Predictions of a model fitted to DFT (not simulated directly).

Calculations on single-layer WSe$_2$/Ti (0001) with ML-r2SCAN+rVV10 yield a work of adhesion W$_{adh}$ for rigid separation of 1.61 J/m^2.

With ML-r2SCAN+rVV10, we obtain for single-layer PdSe$_2$/As (0001) a work of adhesion W$_{adh}$ for rigid separation of 0.30 J/m^2.

With ML-r2SCAN+rVV10, we obtain for single-layer WSe$_2$/Hf (10$\bar{1}$0) a work of adhesion W$_{adh}$ for rigid separation of 1.67 J/m^2.

With ML-r2SCAN+rVV10, we obtain for single-layer MoSi$_2$N$_4$/RuO$_2$ (110) a work of adhesion W$_{adh}$ for rigid separation of 0.39 J/m^2.

Calculations on single-layer ZrNCl/IrTe$_2$ with ML-r2SCAN+rVV10 yield a work of adhesion W$_{adh}$ for rigid separation of 0.22 J/m^2.

Calculations on single-layer PtS$_2$/Cr (100) with ML-r2SCAN+rVV10 yield a work of adhesion W$_{adh}$ for rigid separation of 5.23 J/m^2.

Calculations on single-layer ZrSe$_2$/TiC (100) with ML-r2SCAN+rVV10 yield a work of adhesion W$_{adh}$ for rigid separation of 0.54 J/m^2.

Calculations on single-layer ZrS$_2$/VSe$_2$ with ML-r2SCAN+rVV10 yield a work of adhesion W$_{adh}$ for rigid separation of 0.26 J/m^2.